Values estimated by a neural network (not first-principles results).

Formula	Symmetry	Case	Functional	Remark	Result
double-layer Sc2AsTe2	-	-	ML-r²SCAN+rVV10	this method failed a lab check	ideal work of separation 0.350 J/m²
(001) PbSr4O5 surface	I4	-	ML-r²SCAN+rVV10	-	ionisation energy 3.85 eV
ordered K1.5Na0.5HfO3	C2/m	-	ML-HSEsol	-	estimated band gap 6.05 eV
Co3Zr2Sc	P-3m1	-	ML-r²SCAN	-	bare plasma frequency ωpl 4.04 eV
glassy In0.59Al0.34Ge0.07Ox	-	-	ML-r²SCAN	a learned potential made the glass	low-frequency dielectric constant 13.1
(001) BeSiN2 surface	P4_12_12	-	ML-r²SCAN	-	specific surface energy 2.35 J/m²
Ca2Zn2O2SeS	P3m1	O vacancy	ML-HSE	further charges may be stable	E(+1/0) - E_VBM 1.52 eV
AuTi4C2	R-3m	-	ML-r²SCAN	-	bare plasma frequency ωpl 3.13 eV